Surrogate-model predictions

According to ML-estimated HSE06, the nearest-neighbour configuration of the Lu_C substitutional defect and Bi substituting for Si in 3C-SiC (space group F-43m) has a stabilization energy of the pair in Bi_Si(+1) + Lu_C(+1) → Bi_Si–Lu_C(+2) of 0.28 eV.

According to estimated HSE06, Br on O's site next to interstitial O in bixbyite In2O3 has a fixed-charge binding energy for Br_O(+2) + O_i(+2) → Br_O–O_i(+4) of -0.55 eV.

According to estimated HSE06, Mo substituting for In next to N in place of one P atom in zinc-blende InP has a binding energy, neutral complex from neutral partners of 0.4 eV.

At the estimated HSE06 level, Cu occupying one Ga site with the Cd-on-Ga substitution as its nearest neighbour in zinc-blende GaAs shows a binding energy (positive if they attract) (between neutral defects) of 0.19 eV.